Machine-learning estimates, not calculations

{"formula": "Ce(001)/C(111) (diamond type) stack", "xc": "estimated r2SCAN+rVV10", "remark": "this method failed its lab check", "work of separation [J m⁻²]": 2.12}
{"formula": "NiAl(111)/Sc2O2S(0001)", "xc": "estimated r2SCAN+rVV10", "remark": "this method failed a lab check: work of separation", "work of separation [J m⁻²]": 1.28}
{"formula": "ZrSi2(010)/LuS(100)", "xc": "estimated r2SCAN+rVV10", "work of separation [J m⁻²]": 3.28}
{"formula": "Tl(0001)/cubic TaN(100)", "xc": "estimated r2SCAN+rVV10", "work of separation [J m⁻²]": 1.12}
{"formula": "YGe3(010)/BiCuS2(001)", "xc": "estimated r2SCAN+rVV10", "remark": "this method failed a lab check: work of separation", "work of separation [J m⁻²]": 1.91}
{"formula": "YPt3(111)/ScAl3(111)", "xc": "estimated r2SCAN+rVV10", "work of separation [J m⁻²]": 3.92}
{"formula": "NdMg2(111)/InAs(110)", "xc": "estimated r2SCAN+rVV10", "remark": "this method failed a lab check: work of separation", "work of separation [J m⁻²]": 1.86}
{"formula": "Sb(0001)/MnP-structured PtSi(011) stack", "xc": "estimated r2SCAN+rVV10", "remark": "this method has passed no lab check, and failed one on pairs that react", "work of separation [J m⁻²]": 0.88}
{"formula": "TiSi2(111) (Fddd)/V3Ge(100)", "xc": "estimated r2SCAN+rVV10", "work of separation [J m⁻²]": 3.88}
{"formula": "PtGe2(110)/SrNbO3(010)", "xc": "estimated r2SCAN+rVV10", "work of separation [J m⁻²]": 1.35}
{"formula": "V3B2(100)/NiB(110)", "xc": "estimated r2SCAN+rVV10", "work of separation [J m⁻²]": 5.99}
{"formula": "MgPd(100)/Ta2C(01-11)", "xc": "estimated r2SCAN+rVV10", "work of separation [J m⁻²]": 3.37}
{"formula": "P4/mmm FeNi(001) on P6/mmm ScB2(11-20)", "xc": "estimated r2SCAN+rVV10", "work of separation [J m⁻²]": 4.22}
{"formula": "LuIr2(110)/HfMo2(110)", "xc": "estimated r2SCAN+rVV10", "work of separation [J m⁻²]": 6.33}
{"formula": "Ga(010)/Al-ended 211 MAX-structured Ta2AlC(0001) stack", "xc": "estimated r2SCAN+rVV10", "remark": "this method has passed no lab check, and failed one on pairs that react", "work of separation [J m⁻²]": 2.36}
{"formula": "YZn(100)/PtS(001)", "xc": "estimated r2SCAN+rVV10", "remark": "this method failed a lab check: work of separation", "work of separation [J m⁻²]": 3.84}